Estimates for ideal, clean interfaces

## HfSiS(001) on LaCd(100)
ML-r2SCAN+rVV10 results
work of interfacial separation: 1.6 J/m^2

## CuAu(101) on top of olivine-structured BeAl$_{2}$O$_{4}$(101)
ML-r2SCAN+rVV10 results
remark: this method failed a lab check: a work of adhesion's change between two substrates
work of separation (WoS): 1.1 J/m^2

## CaWO$_{4}$(001) on PtO$_{2}$(010)
ML-r2SCAN+rVV10 results
work of interfacial separation: 0.5 J/m^2

## ZnAl$_{2}$Te$_{4}$(100) on PbS(110)
ML-r2SCAN+rVV10 results
work of interfacial separation: 0.3 J/m^2

## Ag$_{2}$SO$_{4}$(011) on Ge(100)
ML-r2SCAN+rVV10 results
work of interfacial separation: 1.1 J/m^2

## Ti$_{2}$N(210) on AlP(110)
ML-r2SCAN+rVV10 results
remark: this method failed a lab check: work of separation
work of interfacial separation: 2.5 J/m^2

## LiTl(100) on IrO$_{2}$(101)
ML-r2SCAN+rVV10 results
work of interfacial separation: 3.1 J/m^2

## Ba(110) on top of orthorhombic perovskite-structured YAlO$_{3}$(010)
ML-r2SCAN+rVV10 results
remark: this method failed a lab check: a work of adhesion's change between two substrates
work of separation (WoS): 2.3 J/m^2

## Ti(0001) on Ti-ended Ti2AlN(0001) (211 MAX structure)
ML-r2SCAN+rVV10 results
remark: this method has passed no lab check, and failed one on pairs that react
work of separation (WoS): 4.6 J/m^2

## NdS$_{2}$(100) on NaCl(100)
ML-r2SCAN+rVV10 results
work of interfacial separation: 0.7 J/m^2

## Cmcm YSi(111) on Pm-3m VTc(100)
ML-r2SCAN+rVV10 results
work of interfacial separation: 4.3 J/m^2

## Rh(110) on Cu(110)
ML-r2SCAN+rVV10 results
work of interfacial separation: 4.1 J/m^2

## Cu(110) on LiOH(001)
ML-r2SCAN+rVV10 results
remark: this method failed a lab check: work of separation
work of interfacial separation: 0.5 J/m^2

## TbHg(100) on MoN(10$\bar{1}$0)
ML-r2SCAN+rVV10 results
work of interfacial separation: 3.7 J/m^2

## TiO(001) on ε-GaSe(0001)
ML-r2SCAN+rVV10 results
remark: this method failed a lab check: work of separation
work of interfacial separation: 0.8 J/m^2

## LaMg(100) on LiF(100)
ML-r2SCAN+rVV10 results
remark: this method failed a lab check: work of separation
work of interfacial separation: 0.4 J/m^2

## SbI$_{3}$(0001) on GaP(111)A
ML-r2SCAN+rVV10 results
work of interfacial separation: 0.8 J/m^2

## Mo$_{3}$Te$_{4}$(01$\bar{1}$2) on Cu$_{2}$GeS$_{3}$(010)
ML-r2SCAN+rVV10 results
remark: this method failed a lab check: work of separation
work of interfacial separation: 0.4 J/m^2

## HoTl(110) on VTc(110)
ML-r2SCAN+rVV10 results
work of interfacial separation: 3.3 J/m^2

## PtAl(100) on ZrSiS(001)
ML-r2SCAN+rVV10 results
work of interfacial separation: 1.3 J/m^2

## P4/nmm Ta2Se(001) on Fm-3m MgO(100)
ML-r2SCAN+rVV10 results
remark: this method failed a lab check: work of separation
work of interfacial separation: 0.4 J/m^2

## RbYS$_{2}$(0001) on hexagonal CdS(10$\bar{1}$0)
ML-r2SCAN+rVV10 results
work of interfacial separation: 0.3 J/m^2

## MgV$_{2}$O$_{6}$(10$\bar{1}$) on SrO(100)
ML-r2SCAN+rVV10 results
work of interfacial separation: 0.8 J/m^2

## I4/mmm TiH2(101) on P63/mcm Zr5Al3C(0001)
ML-r2SCAN+rVV10 results
work of interfacial separation: 2.5 J/m^2

## Rh(001) on top of zircon-structured YPO$_{4}$(100)
ML-r2SCAN+rVV10 results
remark: this method failed a lab check: a work of adhesion's change between two substrates
work of separation (WoS): 1 J/m^2

## Sb$_{2}$Te(0001) on LaZn(100)
ML-r2SCAN+rVV10 results
work of interfacial separation: 2.1 J/m^2

## P63/mmc Ti(0001) on C2/m TiO(001)
ML-r2SCAN+rVV10 results
work of interfacial separation: 3.6 J/m^2

## HgIn(11$\bar{2}$0) on Mg(0001)
ML-r2SCAN+rVV10 results
work of interfacial separation: 1.2 J/m^2

## Fm-3m TbAs(100) on Pnma SrCaGe(001)
ML-r2SCAN+rVV10 results
remark: this method failed a lab check: work of separation
work of interfacial separation: 1 J/m^2

## Ba$_{2}$CaWO$_{6}$(110) on Ba$_{2}$BiSbO$_{6}$(01$\bar{1}$2)
ML-r2SCAN+rVV10 results
work of interfacial separation: 1.4 J/m^2

## Th(100) on TaIrTe$_{4}$(001)
ML-r2SCAN+rVV10 results
work of interfacial separation: 1.5 J/m^2

## TiTc(111) on bcc W(110)
ML-r2SCAN+rVV10 results
work of interfacial separation: 5.1 J/m^2